| Compound | Symmetry | System | Functional | WF [eV] |
|---|---|---|---|---|
| iron monophosphide | P213, no. 198 | (1 1 0) surface | ML-r²SCAN | 5.2 |